Task: estimate the ML-r2SCAN+rVV10 result for two-layer AlTe (bulk space group 194) (remark: this method failed a lab check).
Answer: work of separation 0.215 J/m²

Q: What does ML-r2SCAN+rVV10 give for the Pb(100)/1L-arsenene junction?
A: The unrelaxed work of separation is 0.35 J/m².

Task: estimate the ML-r²SCAN result for magnesium-boron metallic glass (67 at.% Mg and 33 at.% B) (remark: a learned potential made the glass; the modulus is about 15% above a fully relaxed glass's).
Answer: Young's modulus 55 GPa

Task: estimate the ML-r²SCAN result for GeMoP2O10 (space group C2/c).
Answer: estimated band gap 2.50 eV

Q: What does ML-HSE06 give for Be4CuO5 (space group Ama2)?
A: The estimated band gap is 3.46 eV.

Task: estimate the ML-r2SCAN+rVV10 result for Fm-3m NbN(100) on P4/nmm BaHCl(001) (remark: this method failed a lab check).
Answer: work of separation 0.50 J/m²

Q: What does ML-HSE06 give for ZnSi2O5 (space group Cmcm)?
A: The electronic permittivity is 2.70.

Q: What does ML-r2SCAN with HSE06 band edges give for a W5Si3/Si(100) Schottky junction (remark: this method failed a lab check)?
A: The electron barrier is 0.59 eV.